# Properties predicted by machine learning

## Ca3SrTa2O9 (P-3m1)
ML-DFT-HSE06 results
ε∞: 3.7